* LiAl3Sb2Te2 (P-4m2), Li vacancy, in the growth that favours it most: ML-r2SCAN+rVV10 with HSE06 band edges (remark: further charges may be stable) formation energy (E_F = E_g/2) 0.29 eV